Properties predicted by machine learning (not first-principles results).

At the ML-r²SCAN with HSE06 band edges level, C on As's site in Sr2Zn2As3 (C2/m) (in the growth that favours it most) (remark: further charges may be stable) shows a formation energy with Fermi level in mid gap of 3.2 eV.

According to ML-r²SCAN with HSE06 band edges, a Cu atom occupying a Hg lattice site in AgHg2GaS4 (#121) (optimal growth conditions for forming the defect) (remark: further charges may be stable) has a formation energy with Fermi level in mid gap of 0.4 eV.

According to an ML model of the study of a defect (r²SCAN+rVV10, against HSE06's band edges), an interstitial Ca atom in Ag2SnS2Se (#36) (remark: further charges may be stable) has a defect's formation energy in mid-gap, under the growth that favours it of 1.7 eV.

At the ML-r²SCAN with HSE06 band edges level, a Cu atom occupying an Y lattice site in Y2OS2 (#14) (optimal growth conditions for forming the defect) (remark: further charges may be stable) shows a formation energy with Fermi level in mid gap of 1.4 eV.

According to ML-r²SCAN with HSE06 band edges, an interstitial K atom in anti-bixbyite Mg3N2 (optimal growth conditions for forming the defect) (remark: further charges may be stable) has a formation energy with Fermi level in mid gap of 3.8 eV.

At the ML model of the study of a defect (r²SCAN, against HSE06's band edges) level, a Sb atom occupying a P lattice site in GaAl2P3 (#9) (remark: further charges may be stable) shows a defect's formation energy in mid-gap, under the growth that favours it of 0.7 eV.

According to an ML model of the study of a defect (r²SCAN, against HSE06's band edges), Mn on Fe's site in FeTe2 (Pnnm) (remark: further charges may be stable) has a defect's formation energy in mid-gap, under the growth that favours it of 0.6 eV.

According to ML-r²SCAN with HSE06 band edges, interstitial La in ZnLa2O4 (Fd-3m) (in the growth that favours it most) (remark: further charges may be stable) has a formation energy with Fermi level in mid gap of -0.7 eV.

At the ML-r²SCAN+rVV10 with HSE06 band edges level, a Rb-site vacancy in RbNa2Cu3As2 (#166) (optimal growth conditions for forming the defect) (remark: further charges may be stable) shows a formation energy with Fermi level in mid gap of 0.4 eV.

According to ML-r²SCAN with HSE06 band edges, Cu on Zn's site in ZnSiAs2 (I-42d) (in the growth that favours it most) (remark: further charges may be stable) has a formation energy with Fermi level in mid gap of -0.1 eV.

At the ML-r²SCAN with HSE06 band edges level, Al on Ge's site in Ag2HgGeS4 (Pmn21) (in the growth that favours it most) (remark: further charges may be stable) shows a formation energy with Fermi level in mid gap of 0.4 eV.

At the ML-r²SCAN with HSE06 band edges level, interstitial O in Sr3Sc4O9 (R-3m) (in the growth that favours it most) (remark: further charges may be stable) shows a formation energy with Fermi level in mid gap of 0.5 eV.

According to ML-r²SCAN+rVV10 with HSE06 band edges, Te on Se's site in Na2Ga2TeSe3 (C2) (in the growth that favours it most) (remark: further charges may be stable) has a formation energy with Fermi level in mid gap of 0.0 eV.

At the ML-r²SCAN with HSE06 band edges level, Al on Mn's site in Ag2MnSiTeS3 (Cm) (in the growth that favours it most) (remark: further charges may be stable) shows a formation energy with Fermi level in mid gap of 1.0 eV.

At the ML-r²SCAN+rVV10 with HSE06 band edges level, Sc on Na's site in Na3Sc3PuS8 (I-4c2) (in the growth that favours it most) (remark: further charges may be stable) shows a formation energy with Fermi level in mid gap of -0.5 eV.

At the ML-r²SCAN with HSE06 band edges level, P vacancy in NaCaP (P4/nmm) (in the growth that favours it most) (remark: further charges may be stable) shows a formation energy with Fermi level in mid gap of 0.7 eV.